Output of a DFT surrogate for materials that may not exist (not calculations):

Ba2SrAu6 (space group P6/mmm); ML-DFT (r2SCAN); ħω_p 4.25 eV
In3NiSn4 (space group P4/mmm); ML-DFT (r2SCAN); ħω_p 7.03 eV
CsNi2As2 (space group I4/mmm); ML-DFT (r2SCAN); ħω_p 4.05 eV
Sc4CuAlO (space group Cmcm); ML-DFT (r2SCAN); ħω_p 1.12 eV
Sc4FeGa (space group P-1); ML-DFT (r2SCAN); ħω_p 1.50 eV
Y2FeAuC (space group P4/mmm); ML-DFT (r2SCAN); ħω_p 3.03 eV
Y2Ru5PdSi2 (space group P4/mbm); ML-DFT (r2SCAN); ħω_p 2.95 eV
Ta9Nb2Ga10Sn3Rh6 (space group P63/mmc); ML-DFT (r2SCAN); ħω_p 2.01 eV
Dy2MgAlGaNi (space group P-62m); ML-DFT (r2SCAN); ħω_p 2.88 eV
Mo2Be17 (space group R-3m); ML-DFT (r2SCAN); ħω_p 3.68 eV
Si3Sn2Sb2 (space group Immm); ML-r²SCAN+rVV10; ħω_p 4.80 eV
CaMgGa (space group C2/m); ML-DFT (r2SCAN); ħω_p 4.11 eV
BaAl2Sn2Ge2Pt11 (space group I4/mmm); ML-DFT (r2SCAN); ħω_p 3.65 eV
Sr2Ag3VCu4 (space group P-4m2); ML-DFT (r2SCAN); ħω_p 2.91 eV
Y3Ru2Ga (space group P4/mmm); ML-DFT (r2SCAN); ħω_p 5.00 eV
Sr3In4Pb (space group Cmcm); ML-DFT (r2SCAN); ħω_p 1.68 eV
Ba3YBi5 (space group P63/mcm); ML-r²SCAN+rVV10; ħω_p 3.19 eV
ScZrPt4Si2 (space group Amm2); ML-DFT (r2SCAN); ħω_p 3.27 eV
TiGe3 (space group Pmma); ML-DFT (r2SCAN); ħω_p 3.42 eV
Mg2ZnGa3 (space group P63/mmc); ML-DFT (r2SCAN); ħω_p 6.81 eV
AgGe4Al3 (space group C2/m); ML-DFT (r2SCAN); ħω_p 3.35 eV
Sc6Ir2In (space group Immm); ML-DFT (r2SCAN); ħω_p 1.55 eV
Hf4RhPd (space group I422); ML-DFT (r2SCAN); ħω_p 2.85 eV
Ca2Sr6PdAu (space group Cm); ML-DFT (r2SCAN); ħω_p 2.20 eV
Ag3CrF7 (space group Cmmm); ML-r²SCAN+U; ħω_p 0.72 eV
TiRu5Al4 (space group P4/mmm); ML-DFT (r2SCAN); ħω_p 6.00 eV
Ti4NiSb2 (space group I4/mcm); ML-DFT (r2SCAN); ħω_p 1.85 eV
Y3HfP4 (space group Cmmm); ML-DFT (r2SCAN); ħω_p 4.20 eV
HfCe3N (space group Pm-3m); ML-DFT (r2SCAN); ħω_p 3.14 eV
Y5In2Ge2Se14 (space group P-1); ML-r²SCAN+rVV10; ħω_p 1.02 eV
Nb2CoSn8Os (space group P-3m1); ML-DFT (r2SCAN); ħω_p 2.98 eV
Sr3Al9Cr4Si3Pd3 (space group Cm); ML-DFT (r2SCAN); ħω_p 2.12 eV